Machine-learning estimates, not calculations

{"compound": "Ca3SnO(110) (Pm-3m)/Sc2O3(110) (Ia-3) junction", "method": "estimated r2SCAN+rVV10", "work of separation [J/m²]": 1.31}
{"compound": "Cu3Au(100) (Pm-3m)/BeSe(100) (F-43m) junction", "method": "estimated r2SCAN+rVV10", "remark": "this method failed a lab check: work of separation", "work of separation [J/m²]": 1.57}
{"compound": "PdCoO2(0001) (R-3m)/Co(111) (Fm-3m) junction", "method": "estimated r2SCAN+rVV10", "work of separation [J/m²]": 4.57}
{"compound": "Pm-3m FeRh(110) on P63/mmc WSe2(0001)", "method": "estimated r2SCAN+rVV10", "remark": "this method failed a lab check: work of separation", "work of separation [J/m²]": 0.9}
{"compound": "VN(100) (Fm-3m)/NdPt2(100) (Fd-3m) junction", "method": "estimated r2SCAN+rVV10", "work of separation [J/m²]": 2.05}
{"compound": "LiPb(11-20) (R-3m)/TiSi2(021) (Cmcm) junction", "method": "estimated r2SCAN+rVV10", "work of separation [J/m²]": 1.32}
{"compound": "AlPO4(0001) (P3121)/Na2Se(111) (Fm-3m) junction", "method": "estimated r2SCAN+rVV10", "work of separation [J/m²]": 1.37}
{"compound": "Mg2Sn(111) (Fm-3m)/La2O2Se(0001) (P-3m1) junction", "method": "estimated r2SCAN+rVV10", "work of separation [J/m²]": 0.88}
{"compound": "Ta2B(211) (I4/mcm)/Mo(110) (Im-3m) junction", "method": "estimated r2SCAN+rVV10", "work of separation [J/m²]": 5.34}
{"compound": "Ti3AlC(100) (Pm-3m)/CoSi2(110) (Fm-3m) junction", "method": "estimated r2SCAN+rVV10", "work of separation [J/m²]": 3.38}
{"compound": "Hf3Te2(001) (I4/mmm)/ZrPtGe(100) (Pnma) junction", "method": "estimated r2SCAN+rVV10", "work of separation [J/m²]": 1.6}
{"compound": "TlBr(110) (Pm-3m)/La2O3(110) (Ia-3) junction", "method": "estimated r2SCAN+rVV10", "work of separation [J/m²]": 0.8}
{"compound": "Gd2BiO2(001) (I4/mmm)/AgAuF4(100) (I4/mcm) junction", "method": "estimated r2SCAN+rVV10", "remark": "this method failed a lab check: work of separation", "work of separation [J/m²]": 5.88}
{"compound": "Rh(110) (Fm-3m)/Pt3Si(110) (C2/m) junction", "method": "estimated r2SCAN+rVV10", "work of separation [J/m²]": 3.97}
{"compound": "TaS2(0001) (P63/mmc)/Pd2Si(10-10) (P-62m) junction", "method": "estimated r2SCAN+rVV10", "work of separation [J/m²]": 1.26}
{"compound": "Li(100) (Im-3m)/Mg(0001) (P63/mmc) junction", "method": "estimated r2SCAN+rVV10", "work of separation [J/m²]": 1.02}
{"compound": "Ni(100) (Fm-3m)/ZrC(100) (Fm-3m) junction", "method": "estimated r2SCAN+rVV10", "work of separation [J/m²]": 3.11}
{"compound": "I41/amd YSi2(001) on Pmmn Cu3Sn(100)", "method": "estimated r2SCAN+rVV10", "work of separation [J/m²]": 2.05}
{"compound": "V2GaC(0001) (P63/mmc)/Cu2ZnGeSe4(101) (I-42m) junction", "method": "estimated r2SCAN+rVV10", "remark": "this method failed a lab check: work of separation", "work of separation [J/m²]": 3.42}
{"compound": "AgScO2(01-12) (R-3m)/HgCdTe2(001) (P-4m2) [zincblende (100)] junction", "method": "estimated r2SCAN+rVV10", "work of separation [J/m²]": 0.47}
{"compound": "NiSb(10-11) (P63/mmc)/MnPd(110) (P4/mmm) junction", "method": "estimated r2SCAN+rVV10", "work of separation [J/m²]": 2.83}
{"compound": "DyH2(111) (Fm-3m)/YPtSb(110) (F-43m) junction", "method": "estimated r2SCAN+rVV10", "remark": "this method failed a lab check: work of separation", "work of separation [J/m²]": 1.71}
{"compound": "Ti5Se4(110) (I4/m)/Ti3O(10-10) (P-31c) junction", "method": "estimated r2SCAN+rVV10", "work of separation [J/m²]": 2.11}
{"compound": "Al(001)/HfC(001)", "method": "estimated r2SCAN+rVV10", "remark": "this method has passed no lab check, and failed one on pairs that react", "work of separation [J/m²]": 2.17}
{"compound": "Sr2Ru3O10(100) (C2/m)/TiC(100) (Fm-3m) junction", "method": "estimated r2SCAN+rVV10", "work of separation [J/m²]": 1.01}
{"compound": "Hf(10-11) (P63/mmc)/Ta6S(001) (C2/c) junction", "method": "estimated r2SCAN+rVV10", "work of separation [J/m²]": 4.46}
{"compound": "Rh(111)/Mo-terminated MoB2(0001)", "method": "estimated r2SCAN+rVV10", "remark": "this method has passed no lab check, and failed one on pairs that react", "work of separation [J/m²]": 5.48}
{"compound": "Ti(0001)/polar orthorhombic hafnia-type ZrO2(110)", "method": "estimated r2SCAN+rVV10", "remark": "this method failed a lab check: a work of adhesion's change between two substrates", "work of separation [J/m²]": 2.65}
{"compound": "Ba5Ta4O15(0001) (P-3m1)/CsF(100) (Fm-3m) junction", "method": "estimated r2SCAN+rVV10", "work of separation [J/m²]": 0.58}
{"compound": "Co2MnSn(111) (Fm-3m)/Ag2BaSnSe4(010) (I222) junction", "method": "estimated r2SCAN+rVV10", "remark": "this method failed a lab check: work of separation", "work of separation [J/m²]": 2.11}
{"compound": "P63/mmc V2AlC(0001) on R-3 CaSnO3(0001)", "method": "estimated r2SCAN+rVV10", "remark": "this method failed a lab check: work of separation", "work of separation [J/m²]": 0.59}
{"compound": "Ir(111)/Mo2N(001)", "method": "estimated r2SCAN+rVV10", "remark": "this method has passed no lab check, and failed one on pairs that react", "work of separation [J/m²]": 4.17}